Properties predicted by machine learning for materials that may not exist (not first-principles results):

nickel diiodate (Ni(IO3)2) (P2_1) (at T = 300 K) was studied in ML-r2SCAN, where its lattice heat diffusivity equals 1.05 mm²/s.

Within ML-r2SCAN+rVV10, Mo3ZrSe8 (P-6m2) (at T = 300 K) is found to have a lattice heat diffusivity of 13.5 mm²/s.

Sn2NiRuNb2 (I-42d) (at T = 300 K) was studied in ML-r2SCAN, where its lattice heat diffusivity equals 6.3 mm²/s.

Within ML-r2SCAN+rVV10, SnMgCu2Te3Se (Cm) (at T = 300 K) is found to have a lattice heat diffusivity of 3.78 mm²/s.

ScHgCuTe3 (Cm) (at T = 300 K) was studied in ML-r2SCAN+rVV10, where its lattice heat diffusivity equals 0.74 mm²/s.

Fe2CrO6 (Pbcn) (at 300 K) was studied in ML-r2SCAN+U, where its lattice heat diffusivity equals 1.63 mm²/s.

Within ML-r2SCAN+rVV10, KNaSe (Pnma) (at 300 K) is found to have a lattice heat diffusivity of 1.26 mm²/s.

BaNiF4 (Cmc21) (at 300 K) was studied in ML-r2SCAN+U, where its lattice heat diffusivity equals 0.58 mm²/s.

Within ML-r2SCAN, AlYZnS4 (Imma) (at T = 300 K) is found to have a lattice heat diffusivity of 2.78 mm²/s.

HfSrTeO6 (P-31c) (at T = 300 K) was studied in ML-r2SCAN, where its lattice heat diffusivity equals 2.58 mm²/s.

Within ML-r2SCAN, Cu4HfGe2Te8 (Imm2) (at T = 300 K) is found to have a lattice heat diffusivity of 2.19 mm²/s.

Within ML-r2SCAN+U, MnLi4Ge3Sb4O12 (P-6) (at T = 300 K) is found to have a lattice heat diffusivity of 1.36 mm²/s.

Within ML-r2SCAN, gadolinium orthoniobate (GdNbO4) (C2/m) (at T = 300 K) is found to have a lattice heat diffusivity of 2.02 mm²/s.

Within ML-r2SCAN+rVV10, YHgS2 (Pmn21) (at 300 K) is found to have a lattice heat diffusivity of 0.65 mm²/s.

Within ML-r2SCAN+U, MoP3O9 (Cc) (at 300 K) is found to have a lattice heat diffusivity of 0.57 mm²/s.

CdHgTe2 (I-42d) (at 300 K) was studied in ML-r2SCAN+rVV10, where its lattice heat diffusivity equals 0.55 mm²/s.

Within ML-r2SCAN, tribarium tungstate (Ba3WO6) (R-3) (at T = 300 K) is found to have a lattice heat diffusivity of 1.60 mm²/s.

CdGaSbS (R3m) (at 300 K) was studied in ML-r2SCAN+rVV10, where its lattice heat diffusivity equals 8.6 mm²/s.

KPPdF10 (Cm) (at T = 300 K) was studied in ML-r2SCAN, where its lattice heat diffusivity equals 0.329 mm²/s.

Mg3Se2Po (Cc) (at T = 300 K) was studied in ML-r2SCAN, where its lattice heat diffusivity equals 4.5 mm²/s.

Dy(SO3)Cl (Pnma) (at 300 K) was studied in ML-r2SCAN, where its lattice heat diffusivity equals 1.09 mm²/s.

Within ML-r2SCAN, ZnSn7Nb8O28 (C2) (at 300 K) is found to have a lattice heat diffusivity of 0.50 mm²/s.

Ag2SnGeS5 (Cm) (at 300 K) was studied in ML-r2SCAN, where its lattice heat diffusivity equals 0.43 mm²/s.

Within ML-r2SCAN, zirconium chloronitride (ZrNCl) (P4/nmm) (at T = 300 K) is found to have a lattice heat diffusivity of 5.2 mm²/s.

Within ML-r2SCAN+rVV10, Al2BaSe2S2 (Cccm) (at T = 300 K) is found to have a lattice heat diffusivity of 2.17 mm²/s.

CaBa2Te3 (P-3m1) (at T = 300 K) was studied in ML-r2SCAN+rVV10, where its lattice heat diffusivity equals 3.9 mm²/s.

Within ML-r2SCAN+rVV10, Ga2Sr3P4 (C2/c) (at T = 300 K) is found to have a lattice heat diffusivity of 1.61 mm²/s.

Within ML-r2SCAN, ZrMgTeO6 (R3c) (at T = 300 K) is found to have a lattice heat diffusivity of 3.45 mm²/s.

Li5YS4 (Immm) (at 300 K) was studied in ML-r2SCAN+rVV10, where its lattice heat diffusivity equals 2.55 mm²/s.

Zn2CaO3 (Immm) (at T = 300 K) was studied in ML-r2SCAN, where its lattice heat diffusivity equals 1.55 mm²/s.

PtNiGa2S6 (P2_1/c) (at T = 300 K) was studied in ML-r2SCAN+U, where its lattice heat diffusivity equals 5.5 mm²/s.

Within ML-r2SCAN+rVV10, Ge2Te (Cmcm) (at 300 K) is found to have a lattice heat diffusivity of 4.9 mm²/s.